Sc3Se6Y in P2_1/m, #11
functional: ML-r2SCAN
valence-band hole effective mass: 0.55 m_e

film of cubic GaAs (110) on tetragonal Sr2TiO4 (001), lattice match 2
functional: ML-r2SCAN+rVV10
remark: this method failed a lab check
work of separation W_sep: 0.61 J m⁻²

a-TiGeOx (Ti:Ge = 65:35)
functional: ML-r2SCAN with HSE06's shift
remark: a learned potential made the glass; this method failed a lab check
predicted Tauc band gap: 4.25 eV

LaMgO6SrTa in Pc, #7, calcium dopant on a lanthanum site
functional: ML-r2SCAN with HSE06 band edges
remark: further charges may be stable
trap level Et − Ev (0/-1): 0.94 eV

distrontium cuprate in Pnma, #62, neutral strontium-site vacancy, Sr-rich growth conditions
functional: ML-r2SCAN
E_f: 7.21 eV

Y2Ra3O6 in I4/mmm, tetragonal, radium–yttrium anti-site defect pair, charge: 0
functional: ML-r2SCAN
total energy change on exchanging the positions of two nearby atoms: 2.10 eV

Li3NaO4Si in I4_1/a, #88
functional: ML-r2SCAN+U
remark: without LO-TO splitting
highest-frequency Γ mode without LO–TO splitting: 955 1/cm

film of SrTi on a-Al2O3, interfacial oxygen 4.5 nm⁻²
functional: ML-r2SCAN
remark: a learned potential made the glass
rigid work of separation: 2.59 J m⁻²

Ba3GeSe5 in I-42d, #122
functional: ML-r2SCAN
valence-band hole effective mass: 1.14 m_e

BaO4Ru in I4_1/a, #88
functional: ML-r2SCAN
shear modulus: 19.5 GPa

a-Ti0.6Si0.23In0.17Ox
functional: ML-r2SCAN+rVV10
remark: a learned potential made the glass
ΔE_form: -3.01 eV atom⁻¹

amorphous Hf86Ni14 oxide
functional: ML-r2SCAN+rVV10
remark: a learned potential made the glass
ΔE_form: -3.55 eV atom⁻¹

TiHPO3 in Cc
functional: ML-r2SCAN+rVV10
valence-band hole effective mass: 3.07 m_e

AlFe2Pa(1 0 0) in Fm-3m, #225
functional: ML-RPBE
energy of hydrogen adsorption with the revised Perdew–Burke–Ernzerhof (RPBE) functional: -0.39 eV

BeBiHSr in P-3m1, #164
functional: ML-r2SCAN
formation enthalpy: -0.52 eV atom⁻¹

calcium pyroborate in P2_1/c, #14
functional: ML-r2SCAN
remark: without LO-TO splitting
highest-frequency Γ mode without LO–TO splitting: 1457 1/cm